Estimates, from a fitted model

For each compound: ML-estimated band gap energy [eV]; ML-estimated relative permittivity
RbTb2Cu0.6K0.4Se4 (Cmcm) | 1.81 12.0
TaAgTe2O7 | 3.41 36.4
Li2Te0.96Se0.04S4 | 2.04 13.7
BaNi2N2 | 0.83 18.4
orthorhombic Eu0.96Mn0.04Al2S4 (Fddd) | 2.97 8.8
RuO1.97S0.03 | 0.63 15.1
NaIn(ClO3)4 | 6.14 6.6
Ti2SN2 | 1.57 30.3
PrLu3Cl12 | 6.25 7.3
Zn0.4Ni0.6F2 | 6.46 5.7
Na1.8Li0.2Ge2Se5 | 2.37 9.7
Cu2ZnSnSe3.94Li0.06 | 1.03 12.3
Rb2NiS2 | 1.91 7.3
YbMg1.9Zn0.1Bi2 | 0.23 19.7
Fe0.96Co0.04C2 | 1.18 16.2
Cs3Sb0.29Bi1.71Cl9 | 3.00 11.1